# Neural-network predictions for known or invented materials

[ML-DFT (r2SCAN)] Bi3B3Te2WO18 [P21]: largest piezoelectric shear constant d = 9.7 pC/N
[ML-r2SCAN+rVV10] Tm(BrO3)3 [P21/c]: me*[001] = 3.2 m_e
[ML-DFT (r2SCAN)] Hf2NbC3 [P-3m1]: universal anisotropic index = 0.032
[ML-DFT (r2SCAN)] Mg2NiAuAg [P4/mmm]: imaginary part of the interband dielectric function at 1 eV = 23.4
[ML-DFT (r2SCAN)] Sc5Mg2Rh2Ag [P4/mbm]: lowest volume plasmon energy Ep = 11.8 eV
[ML-DFT (r2SCAN)] ScCoFe4 [F-43m]: imaginary part of the interband dielectric function at 0.5 eV = 52
[ML-r2SCAN shifted to the HSE06 gap] Ba11Y3B6O18F13 [Pnma]: Abbe number = 63
[ML-r2SCAN+rVV10 with HSE06 band edges] Mg2CuAgSnTe5 [P-1], aluminum incorporated on the tin sublattice (Al_Sn), in the growth that favours it most (remark: further charges may be stable): formation energy at the VBM for charge state -1 = 0.68 eV
[ML-r2SCAN+rVV10] Ag2InGaS4 [I-42m]: DFT+SOC formation energy = -0.55 eV/atom
[ML-DFT (r2SCAN)] TiMn2Si3 [Cmmm]: spin polarisation at the Fermi level = 1 %
[ML-HSE06 with spin–orbit coupling] GaN/In0.375Al0.5Ga0.125N on In0.3125Ga0.6875N(0001): predicted band gap of In0.375Al0.5Ga0.125N = 2.64 eV
[ML-DFT (r2SCAN)] Ca3SiH2 [Cmcm]: hole Fröhlich coupling constant = 0.98